Neural-network predictions for possibly hypothetical materials.

## CrVO2(OH)2 in C2/m, monoclinic
ML-HSE06 results
predicted energy gap: 3.0 eV

## Zn11Te3Se5S3 in P-1, triclinic
ML-HSE06 results
predicted energy gap: 2.1 eV

## Au8Ir(PF6)7F6 in P-1, triclinic
ML-HSE06 results
predicted energy gap: 1.7 eV

## Zr2Ta3Ag7IrPt4 in I23, cubic
ML-HSE06 results
predicted energy gap: 0.0 eV